Surrogate-model predictions for materials that may not exist (not calculations):

Task: estimate the ML-DFT (r2SCAN) result for Ca2AgIrO6 (space group P1, #1).
Answer: net magnetic moment μ 0.002 μB/atom

Task: estimate the ML-DFT (r2SCAN) result for Sr5Mg4In3Ga2Au3 (space group P4/mmm, #123).
Answer: reflectivity for light of wavelength 633 nm 61.7 %